Properties predicted by machine learning for materials that may not exist (not first-principles results).

1. SrAgAsO4 (Imma), T = 300 K: ML-r2SCAN isotopically pure lattice thermal conductivity 1.3 W/(m K)